Machine-learning estimates for real and hypothetical materials:

Calculations on Ba4Mg2In4Se3S9 [P1] with ML-DFT-r2SCAN yield an electron band mass of 0.4 m_e.
With ML-DFT-r2SCAN, we obtain for orthorhombic Ce2Mg3BeH16 [Immm] an electron band mass of 11 m_e.
Calculations on tetragonal RbErBi2W4O17 [I4/mmm] with ML-DFT-r2SCAN yield an electron band mass of 1.4 m_e.
Calculations on monoclinic Ba5Zr2ZnN4F8 [P21/c] with ML-DFT-r2SCAN yield an electron band mass of 1.0 m_e.
With ML-DFT-r2SCAN, we obtain for tetragonal KLiZnSe2 [I-4m2] an electron band mass of 0.23 m_e.
With ML-r²SCAN+U+rVV10, we obtain for monoclinic KMnInCl4 [P21/m] an electron band mass of 1.3 m_e.
Calculations on SrSiO4H2 [I-42d] with ML-DFT-r2SCAN yield an electron band mass of 0.5 m_e.
With ML-r²SCAN+rVV10, we obtain for monoclinic Fe(NH3)2Cl2 [C2/m] an electron band mass of 10 m_e.
Calculations on monoclinic Ra2Sr(PO4)2 [P21] with ML-DFT-r2SCAN yield an electron band mass of 0.4 m_e.
With ML-r²SCAN+U, we obtain for Cs2NaUI6 [Fm-3m] an electron band mass of 1.3 m_e.
Calculations on orthorhombic GaMnON [Pca21] with ML-r²SCAN+rVV10 yield an electron band mass of 0.3 m_e.
With ML-HSE06 with spin-orbit coupling where it matters, over all directions, we obtain for orthorhombic ZnAl4As4S [Pbca] an electron band mass of 0.4 m_e.
Calculations on monoclinic Mn7In3I2Br4F13 [C2] with ML-r²SCAN+U yield an electron band mass of 1.2 m_e.
Calculations on rhombohedral Pa2S4Te [R-3m] with ML-DFT-r2SCAN yield an electron band mass of 6 m_e.
Calculations on orthorhombic PbF3 [Pbam] with ML-r²SCAN+U yield an electron band mass of 1.4 m_e.
Calculations on trigonal RbBaBiBr6 [P-31c] with ML-r²SCAN+rVV10 yield an electron band mass of 2.2 m_e.
With ML-DFT-r2SCAN, we obtain for Tb3GaO6 [Cmc21] an electron band mass of 0.5 m_e.
Calculations on monoclinic LaCuS2 [C2/c] with ML-r²SCAN+rVV10 yield an electron band mass of 0.7 m_e.
With ML-DFT-r2SCAN, we obtain for cubic NiPt(CN)6 (nickel(II) hexacyanoplatinate(IV)) [Fm-3m] an electron band mass of 4 m_e.
With ML-DFT-r2SCAN, we obtain for monoclinic LaFe2O4 [C2/c] an electron band mass of 7 m_e.
With ML-r²SCAN+rVV10, we obtain for monoclinic InSbO4 (indium antimonate) [C2/m] an electron band mass of 0.27 m_e.
With ML-r²SCAN+rVV10, we obtain for orthorhombic CsRbPdBr4 [Pmmm] an electron band mass of 0.9 m_e.
Calculations on In2GaN3 [Cmc21] with ML-DFT-r2SCAN yield an electron band mass of 0.09 m_e.
Calculations on SrB2H6 [R3m] with ML-r²SCAN+rVV10 yield an electron band mass of 0.9 m_e.